Estimates for ideal, clean interfaces

With ML-estimated r2SCAN+rVV10, we obtain for tetragonal Ir3Si (110) deposited on rhombohedral Sb (0001) a separation work of 2.65 J/m^2.
With ML-estimated r2SCAN+rVV10, we obtain for fcc Al (100) deposited on ilmenite-type CaSnO3 (0001) (remark: this method failed a lab check: work of separation) a separation work of 0.52 J/m^2.